Compound  Space group  System  Functional  Adsorption energy of O by BEEF-vdW [eV]
monoclinic La2TeO6  P21/c  (100) surface  ML-BEEF-vdW, on RPBE's structures  2.64